Machine-learning estimates, not calculations

Formula & Theory & Remark & Result \\
\hline
CsCl-type YbIn(111)/cubic Cs$_{2}$GeF$_{6}$(111) & estimated r2SCAN+rVV10 & this method failed a lab check: work of separation & ideal work of separation (W$_{sep}$) 0.48 J/m2 \\
tetragonal Nb$_{5}$Te$_{4}$(110)/hexagonal CrSb(0001) & estimated r2SCAN+rVV10 & - & ideal work of separation (W$_{sep}$) 1.14 J/m2 \\
hexagonal Zr$_{5}$Si$_{3}$(10$\bar{1}$1)/tetragonal BaTiO$_{3}$(210) & estimated r2SCAN+rVV10 & this method failed a lab check: work of separation & ideal work of separation (W$_{sep}$) 2.39 J/m2 \\
film of Pb(111) on YB-terminated YB$_{2}$(11$\bar{2}$1) & estimated r2SCAN+rVV10 & this method has passed no lab check, and failed one on pairs that react & separation work 1.32 J/m2 \\
R-3m As(0001) on Ibam SiSe2(110) & estimated r2SCAN+rVV10 & this method failed a lab check: work of separation & ideal work of separation (W$_{sep}$) 0.19 J/m2 \\
C2/m MgV2O6(10-1) on F-43m BN(110) & estimated r2SCAN+rVV10 & - & ideal work of separation (W$_{sep}$) 0.93 J/m2 \\
Y(0001) on TiSi2(010) (C54 structure) & estimated r2SCAN+rVV10 & this method has passed no lab check, and failed one on pairs that react & separation work 3.02 J/m2 \\
tetragonal CuAu(110)/hexagonal WB$_{2}$(0001) & estimated r2SCAN+rVV10 & - & ideal work of separation (W$_{sep}$) 4.23 J/m2 \\
cubic BaSnO$_{3}$(100)/NaCl-type LiH(100) & estimated r2SCAN+rVV10 & - & ideal work of separation (W$_{sep}$) 1.62 J/m2 \\
tetragonal Nb$_{5}$Si$_{3}$(101)/monoclinic Pd$_{5}$B$_{2}$(100) & estimated r2SCAN+rVV10 & - & ideal work of separation (W$_{sep}$) 4.15 J/m2 \\
orthorhombic W$_{2}$C(101)/trigonal Nd$_{2}$O$_{2}$Se(0001) & estimated r2SCAN+rVV10 & this method failed a lab check: work of separation & ideal work of separation (W$_{sep}$) 2.09 J/m2 \\
P42/mnm IrO2(100) on R-3m AgInO2(11-20) & estimated r2SCAN+rVV10 & this method failed a lab check: work of separation & ideal work of separation (W$_{sep}$) 1.79 J/m2 \\
cubic LaZn(110)/D022 NbGa$_{3}$(001) & estimated r2SCAN+rVV10 & - & ideal work of separation (W$_{sep}$) 2.44 J/m2 \\
rhombohedral AlF$_{3}$(01$\bar{1}$2)/rhombohedral GaF$_{3}$(10$\bar{1}$4) & estimated r2SCAN+rVV10 & - & ideal work of separation (W$_{sep}$) 1.09 J/m2 \\
V(110) on Mo-ended SrMoO3(001) (cubic perovskite structure) & estimated r2SCAN+rVV10 & this method has passed no lab check, and failed one on pairs that react & separation work 3.87 J/m2 \\
P4/mmm TaRu(110) on Fm-3m NaBr(110) & estimated r2SCAN+rVV10 & this method failed a lab check: work of separation & ideal work of separation (W$_{sep}$) 0.75 J/m2 \\